Estimated by a model fitted to DFT

With ML-estimated HSE06, we obtain for Fe at an interstitial site with La occupying one Hf site as its nearest neighbour in monoclinic HfO2 (remark: shallow levels aren't counted) a transition level above valence band (-2/-3) of 5.64 eV.

Calculations on the F_C-I_Si complex in 4H-SiC (P63mc) with estimated HSE06 (remark: shallow levels aren't counted) yield a transition level above valence band (-1/-2) of 3.08 eV.